| formula | symmetry | case | functional | remark | transition level above valence band (+1/0) [eV] |
|---|---|---|---|---|---|
| Ba₃Y₄O₉ | R3̄m, #166 | Y-on-Ba antisite defect | ML-r2SCAN with HSE06 band edges | further charges may be stable | 4.4 |
| Sr₃AlP₃ | Cmce, #64 | S substituting for P | ML-hybrid DFT (HSE06) | further charges may be stable | 1.8 |